ML estimates for possibly hypothetical materials (not simulated directly):

With ML-HSE06 + spin-orbit coupling, we obtain for the junction between InxGa1−xN (x = 0.125) and AlN (substrate: AlN(0001)) (remark: this method failed a lab check) a hole barrier from the first layer into the second of 1.1 eV.
Calculations on the junction between ZnS1−xTex (x = 0.5625) and AlAs (substrate: GaAs(001)) with ML-HSE06 + spin-orbit coupling (remark: this method failed a lab check) yield a hole barrier from the first layer into the second of 0.2 eV.
Calculations on the junction between In0.3125Ga0.6875As0.3125Sb0.6875 and AlSb (substrate: GaSb(110)) with ML-HSE06 + spin-orbit coupling (remark: this method failed a lab check) yield a hole barrier from the first layer into the second of 0.3 eV.
Calculations on the junction between InxGa1−xAs (x = 0.875) and GaP1−xSbx (x = 0.9375) (substrate: InAs(001)) with ML-HSE06 + spin-orbit coupling (remark: this method failed a lab check) yield a hole barrier from the first layer into the second of -0.5 eV.
Calculations on the junction between AlAs and GaP (substrate: In0.8125Al0.1875P(001)) with ML-HSE06 + spin-orbit coupling (remark: this method failed a lab check) yield a hole barrier from the first layer into the second of -0.3 eV.
Calculations on GaAs0.9375Sb0.0625/Al0.6875Ga0.3125As on GaAs(001) with ML-HSE06 + spin-orbit coupling (remark: this method failed a lab check) yield a hole barrier from the first layer into the second of 0.5 eV.
Calculations on the junction between AlxGa1−xP (x = 0.6875) and Al0.6875Ga0.3125As0.125P0.875 (substrate: AlP(001)) with ML-HSE06 + spin-orbit coupling (remark: this method failed a lab check) yield a hole barrier from the first layer into the second of -0.1 eV.
With ML-HSE06 + spin-orbit coupling, we obtain for GaAs/Si0.21875Ge0.78125 on Si0.21875Ge0.78125(110) (remark: this method failed a lab check) a hole barrier from the first layer into the second of -0.4 eV.